Estimates for ideal, clean interfaces

A15 W(111)/TiAl3(101) interface
functional: ML-estimated r²SCAN+rVV10
work of separation: 4.9 J/m²

Pmc21 InGaN2(110) [wurtzite (10-10)] on Pmc21 AlInN2(110) [wurtzite (10-10)]
functional: ML-estimated r²SCAN+rVV10
work of separation: 3.8 J/m²

Pbcn Mo2C(010) on Fddd RuAl2(001)
functional: ML-estimated r²SCAN+rVV10
remark: this method failed a lab check: work of separation
work of separation: 3.9 J/m²

P63/mmc Co(10-10) on P63/mmc Tc(0001)
functional: ML-estimated r²SCAN+rVV10
work of separation: 4.7 J/m²

PdCu3(111)/MgPd(111) interface
functional: ML-estimated r²SCAN+rVV10
work of separation: 2.9 J/m²

P-6m2 NbN(10-10) on R-3m HgIn(11-20)
functional: ML-estimated r²SCAN+rVV10
work of separation: 1 J/m²

Ti2AlN(0001)/Fe(111) interface
functional: ML-estimated r²SCAN+rVV10
work of separation: 4.4 J/m²

Sn(100) on Sn-terminated SrSnO3(010)
functional: ML-estimated r²SCAN+rVV10
remark: this method failed a lab check: a work of adhesion's change between two substrates
work of separation: 1.1 J/m²

ScS(100)/NdOCl(001) interface
functional: ML-estimated r²SCAN+rVV10
remark: this method failed a lab check: work of separation
work of separation: 0.4 J/m²

Ti5Al2C3(0001)/BP(111)B interface
functional: ML-estimated r²SCAN+rVV10
remark: this method failed a lab check: work of separation
work of separation: 4 J/m²

WTe2(001)/AgScO2(11-20) interface
functional: ML-estimated r²SCAN+rVV10
remark: this method failed a lab check: work of separation
work of separation: 0.4 J/m²

Nb5Se4(110)/Co2FeAl(111) interface
functional: ML-estimated r²SCAN+rVV10
work of separation: 2.2 J/m²